Machine-learning estimates, not calculations

Within ML-estimated HSE, a nearest-neighbor Lu_Hf–Al_Hf pair in monoclinic hafnium oxide (space group P2_1/c) is found to have a binding energy of the complex for n-type limit, EF = Ec (isolated defects minus complex) of -0.01 eV.
O on Si's site next to Sb on Si's site in diamond cubic Si (space group Fd-3m) was studied in ML-predicted HSE, where its binding energy of the complex for neutral defects (isolated defects minus complex) equals 1.58 eV.